Estimates for ideal, clean interfaces

ML-predicted r2SCAN+rVV10 gives a Sn(101)/CaF2(111) stack (remark: this method failed a lab check: work of separation) a work of separation of 0.27 J/m².

ML-predicted r2SCAN+rVV10 predicts that a TiC(100)/NdHg(100) stack has a work of separation of 2.29 J/m².

ML-predicted r2SCAN+rVV10 predicts that I4/mmm SrGa4(101) on I41/amd MoB(001) has a work of separation of 2.7 J/m².

ML-predicted r2SCAN+rVV10 predicts that a GaS(0001)/CaCO3(21-34) stack has a work of separation of 0.22 J/m².

ML-predicted r2SCAN+rVV10 gives R-3m PdCoO2(0001) on I4/mmm Gd2BiO2(001) a work of separation of 5.4 J/m².

ML-predicted r2SCAN+rVV10 predicts that a Rh(111)/ZnSe(111)B stack (remark: this method failed a lab check: work of separation) has a work of separation of 1.99 J/m².

ML-predicted r2SCAN+rVV10 predicts that an Ir4Si5(100)/CoSn2(100) stack has a work of separation of 2.09 J/m².

ML-predicted r2SCAN+rVV10 predicts that a VTc(110)/TiB2(0001) stack has a work of separation of 5.85 J/m².

ML-predicted r2SCAN+rVV10 gives a cubic GeTe(100)/RbDyS2(0001) stack a work of separation of 0.24 J/m².

ML-predicted r2SCAN+rVV10 gives Fm-3m ZrO2(111) on R-3m SnSb2Te4(0001) a work of separation of 0.34 J/m².

ML-predicted r2SCAN+rVV10 gives a BaI2(101)/InGaAs2(100) [zincblende (110)] stack a work of separation of 0.39 J/m².

ML-predicted r2SCAN+rVV10 predicts that Fm-3m NiSi2(111) on Fm-3m Pt(100) has a work of separation of 4.45 J/m².

ML-predicted r2SCAN+rVV10 predicts that a TbMg(110)/Hf3Te2(001) stack has a work of separation of 1.15 J/m².

ML-predicted r2SCAN+rVV10 predicts that a tetragonal YSi2(001)/hexagonal NbN(10-11) stack has a work of separation of 3.11 J/m².

ML-predicted r2SCAN+rVV10 gives Fd-3m ZrW2(110) on F-43m CuBr(100) (remark: this method failed a lab check: work of separation) a work of separation of 2.34 J/m².

ML-predicted r2SCAN+rVV10 predicts that a SiO2(101) [I-42d]/ZnF2(101) stack has a work of separation of 2.43 J/m².

ML-predicted r2SCAN+rVV10 predicts that a NiB(010)/OsSb2(101) stack (remark: this method failed a lab check: work of separation) has a work of separation of 2.34 J/m².

ML-predicted r2SCAN+rVV10 gives Fd-3m PrPt2(110) on R-3c LaAlO3(01-12) (remark: this method failed a lab check: work of separation) a work of separation of 2.11 J/m².

ML-predicted r2SCAN+rVV10 predicts that Fd-3m LaPt2(110) on Pnma PtSi(101) has a work of separation of 3.11 J/m².

ML-predicted r2SCAN+rVV10 predicts that a Cu3Al(001)/Al(100) stack has a work of separation of 2.68 J/m².

ML-predicted r2SCAN+rVV10 predicts that Fm-3m Ag(100) on P63/mmc NbSe2(0001) has a work of separation of 1.25 J/m².

ML-predicted r2SCAN+rVV10 gives a LaCuO3(11-20)/ThN(100) stack a work of separation of 5.16 J/m².

ML-predicted r2SCAN+rVV10 predicts that a Ti3AlC(100)/ScPtSb(100) stack (remark: this method failed a lab check: work of separation) has a work of separation of 2.5 J/m².

ML-predicted r2SCAN+rVV10 predicts that a MgSiN2(010)/t-HfO2(001) stack has a work of separation of 3 J/m².